{"compound": "monoclinic monocalcium silicate (CaSiO3)", "space_group": "P21/c, No. 14", "system": "(10-2) face, from the bulk band edges", "method": "ML-DFT-r2SCAN", "ionization potential [eV]": 6.25}
{"compound": "enargite-type Cu3SbS4", "system": "(010) face, from the bulk band edges", "method": "ML-DFT-r2SCAN", "ionization potential [eV]": 5.01}
{"compound": "tetragonal CuMg2AlTe4", "space_group": "I-4, No. 82", "system": "(121) face, from the bulk band edges", "method": "ML-DFT-r2SCAN", "ionization potential [eV]": 5.39}
{"compound": "orthorhombic BaCaZnO3", "space_group": "Cmcm, No. 63", "system": "(010) face, from the bulk band edges", "method": "ML-DFT-r2SCAN", "ionization potential [eV]": 3.39}